Machine-learning estimates, not calculations

Crystal  System  Functional  E_bind (EF at the VBM, energy released on pairing) [eV]
ZnTe  nearest-neighbor Ta_Zn–Mg_Zn pair  estimated HSE06  0.1